# Approximate values from a learned model for known or invented materials

[ML-r2SCAN+rVV10 with HSE06 band edges] orthorhombic YF₃ (010)/trigonal CaCd₂As₂ (0001): ΔE_v (film relative to the substrate) = -6.72 eV
[ML-r2SCAN] orthorhombic AlHfSc (space group Cmmm): compression modulus = 90 GPa
[ML-HSE06 on a learned potential's paths] cubic AsMgNa (space group F4̄3m), arsenic interstitial migration, path: the easiest: barrier height for migration = 0.79 eV
[ML-r2SCAN] hexagonal BeCu₄Er (space group P6̄m2): compression modulus = 124 GPa
[ML-r2SCAN] monoclinic S₂SbV (space group C2/c), (1 0 1̄) facet: surface energy γ = 0.32 J m⁻²
[ML-r2SCAN] antifluorite magnesium methanide, (1 1 1) facet: surface energy γ = 0.95 J m⁻²
[ML-r2SCAN] tetragonal InMg₃Ni₄Ta₁₆ (space group P4mm): shear modulus G = 61 GPa
[ML-r2SCAN+rVV10] amorphous SnO₂–TiO₂–ZnO (50 mol% SnO₂, 30 mol% TiO₂, 20 mol% ZnO) (remark: a learned potential made the glass): ΔE_f = -2.22 eV atom⁻¹
[ML-r2SCAN+rVV10 with HSE06 band edges] Cmc21 Ag2GeS3(100) on Pmc21 AlGaN2(010) [wurtzite (10-10)]: ΔE_v (film relative to the substrate) = 0.96 eV
[ML-HSE06] monoclinic Bi₃S₆Sb (space group Cm): predicted bandgap = 1.39 eV
[ML-r2SCAN+rVV10] monoclinic LaS₆Y₃ (space group P2₁/m): m_h* = 0.80 m_0
[ML-r2SCAN with HSE06 band edges] YGa₂/O-terminated diamond (110) Schottky contact (remark: this method failed a lab check): Schottky barrier to the conduction band = 3.81 eV
[ML-HSE06] cubic Eu₄La₂Mo₃O₁₈ (space group Im3̄), (1 0 0) facet, from the bulk band edges: valence band maximum below the vacuum level = 7.16 eV
[ML-r2SCAN on a learned potential's paths] hexagonal C₃CoN₃Sr₃ (space group P6₃/m), strontium interstitial migration, ion charge: 2, path: the easiest: barrier height for migration = 0.91 eV
[ML-r2SCAN] NaAsGe2O6 (space group C2/c), at 300 K: κ_L (isotopically pure) = 2.66 W/mK
[ML-r2SCAN] amorphous As10Se74Te16 (remark: a learned potential made the glass): ε_s = 13.4
[ML-r2SCAN] orthorhombic BO₁₆Sb₃V₄ (space group Pbcm): mean linear CTE at 300 K = 7.5 ppm/°C
[ML-r2SCAN] monoclinic As₂InLi₃O₈ (space group C2/m) (remark: without LO-TO splitting): ω_max(Γ) = 898 1/cm
[ML-r2SCAN] rhombohedral N₄TaZr₃ (space group R3̄m), (0001) facet: work function = 4.14 eV
[ML-r2SCAN+rVV10] Zr3CuSn3Se7 (space group P-3m1), (01-13) surface: work function = 4.45 eV
[ML-r2SCAN with HSE06 band edges] Nb₄N₅/AlGaSb₂ (110) Schottky contact (remark: this method failed a lab check): Schottky barrier to the conduction band = 0.54 eV
[ML-r2SCAN with HSE06 band edges] Sm2Ti2O5S2 (space group I4/mmm), Zr on Sm's site, in the growth that favours it most (remark: further charges may be stable): formation energy (E_F = E_g/2) = -0.31 eV
[ML-r2SCAN] MoPdP8 (space group P-31c), Mo and Pd on each other's sites, charge: 0: formation energy of a close antisite pair = 3.10 eV
[ML-r2SCAN] PtHf in contact with a-HfO₂, with 7 O/nm² at the interface (remark: a learned potential made the glass): unrelaxed interfacial separation energy per unit area = 4.10 J m⁻²
[ML-r2SCAN+rVV10] C19H19NO (space group Cc): enthalpy of formation = -0.07 eV atom⁻¹
[ML-HSE06] rhombohedral Ba₇Ga₃O₂₅S₂Sb₃ (space group R3̄m): high-frequency dielectric constant = 3.57
[ML-r2SCAN+rVV10 with HSE06 band edges] Pt (111)–ML ZrS₃ interface (remark: this method failed a lab check): Schottky barrier to the conduction band = 0.32 eV
[ML-r2SCAN, from the Fermi surface] orthorhombic CoFeGe₂Ni (space group Pmma): average unscreened plasma frequency = 3.08 eV
[ML-r2SCAN] NbVMoRu (space group F-43m): plasma energy = 4.02 eV
[ML-r2SCAN with HSE06 band edges] rhombohedral AlB₆InO₁₈Sr₆ (space group R3̄), vacant boron site (Va_B) (remark: further charges may be stable): E(+1/0) - E_VBM = 1.90 eV
[ML-r2SCAN+rVV10] Ni (100)–ML GeS interface: unrelaxed separation energy per unit area = 3.51 J m⁻²
[ML-r2SCAN+rVV10] monoclinic C₂₀H₁₄I₂N₂ (space group P2₁/c): predicted bandgap = 2.35 eV